Estimates for ideal, clean interfaces

Calculations on I4/mcm Ta2Si(101) on P41212 SiO2(001) with ML-predicted r2SCAN+rVV10 (remark: this method failed a lab check: work of separation) yield an ideal work of separation of 2.46 J m-2.
With ML-predicted r2SCAN+rVV10, we obtain for cubic FeRh(100) on skutterudite IrAs₃(100) (remark: this method failed a lab check: work of separation) an ideal work of separation of 3.41 J m-2.
Calculations on cubic ZnS(110) on antifluorite K₂S(110) with ML-predicted r2SCAN+rVV10 yield an ideal work of separation of 0.7 J m-2.
Calculations on Pm-3m SrHg(110) on F-43m BAs(110) with ML-predicted r2SCAN+rVV10 (remark: this method failed a lab check: work of separation) yield an ideal work of separation of 1.35 J m-2.
Calculations on monoclinic Nb₂Se(001) on B₂₇-TiB(001) with ML-predicted r2SCAN+rVV10 yield an ideal work of separation of 2.43 J m-2.
Calculations on P63/mmc AlTi4N3(0001) on Pm-3m BaMoO3(111) with ML-predicted r2SCAN+rVV10 yield an ideal work of separation of 3.16 J m-2.
Calculations on hexagonal MoSe₂(0001) on zinc-blende ZnTe(111)B with ML-predicted r2SCAN+rVV10 yield an ideal work of separation of 0.22 J m-2.
Calculations on fcc Au(111) on cubic CuI(111)B with ML-predicted r2SCAN+rVV10 (remark: this method failed a lab check: work of separation) yield an ideal work of separation of 0.63 J m-2.
With ML-predicted r2SCAN+rVV10, we obtain for β′-TaRu(110) on trigonal AlPO₄(0001) (remark: this method failed a lab check: work of separation) an ideal work of separation of 2.03 J m-2.
With ML-predicted r2SCAN+rVV10, we obtain for tetragonal SnO₂(110) on rock-salt NaI(110) an ideal work of separation of 0.53 J m-2.
Calculations on cubic CoSi(111) on trigonal Hf₂N₂S(0001) with ML-predicted r2SCAN+rVV10 (remark: this method failed a lab check: work of separation) yield an ideal work of separation of 2.98 J m-2.
With ML-predicted r2SCAN+rVV10, we obtain for orthorhombic Ni₂Ge(001) on TiSi₂(021) (Cmcm) an ideal work of separation of 3.82 J m-2.
Calculations on trigonal Ti₆O(0001) on fcc Ni(100) with ML-predicted r2SCAN+rVV10 yield an ideal work of separation of 5.53 J m-2.
With ML-predicted r2SCAN+rVV10, we obtain for cubic YIr₂(100) on hexagonal PtSb(101̄0) an ideal work of separation of 2.85 J m-2.
Calculations on hexagonal MoSe₂(0001) on orthorhombic TlAgTe(101) with ML-predicted r2SCAN+rVV10 yield an ideal work of separation of 0.33 J m-2.
With ML-predicted r2SCAN+rVV10, we obtain for rhombohedral HgIn(011̄2) on cubic CoSi₂(111) an ideal work of separation of 1.64 J m-2.